Estimates for ideal, clean interfaces

crystal; method; remark; work of separation [J/m²]
ZrGe2(010)/La2Hf2O7(110); estimated r2SCAN+rVV10; this method failed a lab check: work of separation; 1.37